In place of calculations or measurements, all entries below give a machine-learned model's estimate of what the named method would yield. Some random noise has been added.

The ML-estimated r2SCAN film-substrate work of separation (including relaxation, with the impurity remaining on the surface where it is more stable) for Os(0001) on MnP-type NiGe(111) with Cl at a coverage of 0.20 ML between them (remark: not checked against measurements) is about 0.57 J/m2.
With ML-estimated r2SCAN, the work of separation (relaxed, with the impurity staying on whichever surface gives the lower energy) for the Rh(111)-on-ZrO2(-111) (baddeleyite structure) interface carrying Ti at a coverage of 0.95 ML (remark: not checked against measurements) is 2.28 J/m2.
The predicted relaxed adhesion energy (work per area to split the interface, minimized over which surface keeps the impurity) for Ni(111)/Y2SiO5(-111) (X2 oxyorthosilicate structure) with 5.3 atoms of Mn per square nanometre between film and substrate (remark: this method failed a lab check: a work of adhesion's change between two substrates), using ML-estimated r2SCAN+rVV10, is 1.7 J/m2.
For Be(0001) on B-ended aluminium diboride-type NbB2(0001) with 1/2 ML of Al trapped beneath the film (remark: not checked against measurements), ML-estimated r2SCAN gives the work of separation (relaxed, with the impurity staying on whichever surface gives the lower energy) as 2.4 J/m².
The ML-estimated r2SCAN prediction for the work of separation of V(110) on bixbyite-type Y2O3(110) with O at a coverage of 0.42 ML where the two meet (remark: not checked against measurements) is 1.2 J/m2.
The ML-estimated r2SCAN+rVV10 data give the interfacial work of separation for CuAu(101)/cuprite-type Cu2O(111) with Zr at 3/4 monolayer coverage between film and substrate (remark: this method failed a lab check: a work of adhesion's change between two substrates) as 3.3 J/m².
The entry for Zn(0001)/V-ended V3Si(111) (A15 structure) with a sheet density of 6.6e14 Ti atoms per cm² between film and substrate (remark: not checked against measurements) records the ML-estimated r2SCAN work of separation (relaxed, with the impurity staying on whichever surface gives the lower energy) as 2.9 J/m².
